Properties predicted by machine learning (not first-principles results)

We ran ML-r2SCAN with hybrid band edges on 4H-SiC with an Y0.6Dy0.4O1.29N0.14 overlayer (remark: a learned potential made the glass; this method failed a lab check; 4f levels left out) and found that its conduction band offset (Y0.6Dy0.4O1.29N0.14 relative to 4H-SiC) is -0.09 eV.